Estimates for ideal, clean interfaces

Within ML-r²SCAN+rVV10, Sr(111)/Li3PO4(110) (lithiophosphate structure) (remark: this method failed a lab check: a work of adhesion's change between two substrates) is found to have a work of separation W_sep of 0.42 J/m2.
Hf5Ge3(10-10) on top of AlInP2(100) [zincblende (110)] was studied in ML-r²SCAN+rVV10 (remark: this method failed a lab check: work of separation), where its work of separation W_sep equals 2.54 J/m2.
Within ML-r²SCAN+rVV10, Cu2GeTe3(010) on top of ScRh3(100) is found to have a work of separation W_sep of 2.51 J/m2.
YNiBi(100) on top of TbNiSb(110) was studied in ML-r²SCAN+rVV10, where its work of separation W_sep equals 2.01 J/m2.
Within ML-r²SCAN+rVV10, Y(0001) on HfSi2(111) (C49 structure) (remark: this method has passed no lab check, and failed one on pairs that react) is found to have a work of separation W_sep of 3.17 J/m2.
R-3m HgIn(10-14) on F-43m AlSb(110) was studied in ML-r²SCAN+rVV10 (remark: this method failed a lab check: work of separation), where its work of separation W_sep equals 0.95 J/m2.
ScBO3(10-14) on top of MgWO4(010) was studied in ML-r²SCAN+rVV10, where its work of separation W_sep equals 0.79 J/m2.
Within ML-r²SCAN+rVV10, Ti4O5(101) on top of TlBiTe2(0001) (remark: this method failed a lab check: work of separation) is found to have a work of separation W_sep of 1.64 J/m2.
Ti2AlN(0001) on top of CoAl(110) was studied in ML-r²SCAN+rVV10, where its work of separation W_sep equals 4.79 J/m2.
Ce(001) on CaWO4(112) (scheelite structure) was studied in ML-r²SCAN+rVV10 (remark: this method failed a lab check: a work of adhesion's change between two substrates), where its work of separation W_sep equals 1.5 J/m2.
Within ML-r²SCAN+rVV10, Zr3Si(110) on top of Cr3C2(001) is found to have a work of separation W_sep of 4.19 J/m2.
Ce(001)/YF3(010) (β-YF3 structure) was studied in ML-r²SCAN+rVV10 (remark: this method failed a lab check: a work of adhesion's change between two substrates), where its work of separation W_sep equals 0.76 J/m2.
Within ML-r²SCAN+rVV10, LuIr2(110) on top of NiSi3P4(102) (remark: this method failed a lab check: work of separation) is found to have a work of separation W_sep of 3.67 J/m2.
VRh3(111) on top of Os(0001) was studied in ML-r²SCAN+rVV10, where its work of separation W_sep equals 6.23 J/m2.
Within ML-r²SCAN+rVV10, Fm-3m Rh(100) on Pnma PrScO3(100) (remark: this method failed a lab check: work of separation) is found to have a work of separation W_sep of 2.13 J/m2.
Zr2InN(0001) on top of ZrCoBi(110) was studied in ML-r²SCAN+rVV10 (remark: this method failed a lab check: work of separation), where its work of separation W_sep equals 3.15 J/m2.
Within ML-r²SCAN+rVV10, MgV2O6(001) on top of SnTe(100) is found to have a work of separation W_sep of 0.45 J/m2.
Within ML-r²SCAN+rVV10, YScO3(110) on top of Li2O(111) is found to have a work of separation W_sep of 0.85 J/m2.
NdGa2(10-12) on top of LaSe(100) was studied in ML-r²SCAN+rVV10, where its work of separation W_sep equals 1.48 J/m2.
Within ML-r²SCAN+rVV10, NiAs(10-10) on top of Ir2Si(010) is found to have a work of separation W_sep of 2.43 J/m2.
Within ML-r²SCAN+rVV10, Rh(100) on top of CoO(100) (remark: this method failed a lab check: work of separation) is found to have a work of separation W_sep of 1.77 J/m2.
Os(0001)/LiYF4(112) (scheelite structure) was studied in ML-r²SCAN+rVV10 (remark: this method failed a lab check: a work of adhesion's change between two substrates), where its work of separation W_sep equals 0.66 J/m2.
hexagonal BN(0001) on top of Sb2Te3(0001) was studied in ML-r²SCAN+rVV10, where its work of separation W_sep equals 0.26 J/m2.
Within ML-r²SCAN+rVV10, NbSi2(0001) on top of ZrIr3(111) is found to have a work of separation W_sep of 5.17 J/m2.
Yb(100) on top of SrRuO3(010) was studied in ML-r²SCAN+rVV10, where its work of separation W_sep equals 4.45 J/m2.
Within ML-r²SCAN+rVV10, Nb3Sn(110) on top of NiB(010) is found to have a work of separation W_sep of 3.86 J/m2.
Mg(0001) on top of NaMgF3(010) was studied in ML-r²SCAN+rVV10 (remark: this method failed a lab check: work of separation), where its work of separation W_sep equals 0.39 J/m2.
Within ML-r²SCAN+rVV10, Os(10-10) on top of NiAl(110) is found to have a work of separation W_sep of 4.38 J/m2.
Within ML-r²SCAN+rVV10, P6/mmm CoSn(0001) on Pnma BaCl2(001) (remark: this method failed a lab check: work of separation) is found to have a work of separation W_sep of 0.54 J/m2.
Within ML-r²SCAN+rVV10, InNbO4(010) on top of AgInS2(110) is found to have a work of separation W_sep of 0.55 J/m2.
Within ML-r²SCAN+rVV10, Y5Si3(10-10) on top of SrZn2As2(10-11) (remark: this method failed a lab check: work of separation) is found to have a work of separation W_sep of 1.72 J/m2.
CaP(10-10) on top of LaCrO3(100) was studied in ML-r²SCAN+rVV10, where its work of separation W_sep equals 1.64 J/m2.